A fitted model's guesses for known or invented materials (not calculations).

formula  theory  remark  refractive index at 633 nm
amorphous SiO$_{2}$-B$_{2}$O$_{3}$-Nb$_{2}$O$_{5}$ (14.5 mol% B$_{2}$O$_{3}$ and 11.3 mol% Nb$_{2}$O$_{5}$, balance SiO$_{2}$)  ML-r2SCAN with HSE06's shift  a learned potential made the glass; this method failed a lab check  1.582
amorphous MgO-HfO$_{2}$ (42 mol% HfO$_{2}$, balance MgO)  ML-r2SCAN with HSE06's shift  a learned potential made the glass; this method failed a lab check  1.897
amorphous Si88B12 oxynitride with 52% N  ML-r2SCAN with HSE06's shift  a learned potential made the glass; this method failed a lab check  1.763
amorphous Si$_{0.85}$B$_{0.15}$O$_{x}$N$_{y}$ (N/(N+O) = 0.26)  ML-r2SCAN with HSE06's shift  a learned potential made the glass; this method failed a lab check  1.597